Ag1 Ga5 Se8 (space group P-42m), (001)-oriented surface; ML-r2SCAN+rVV10; ionization energy 5.28 eV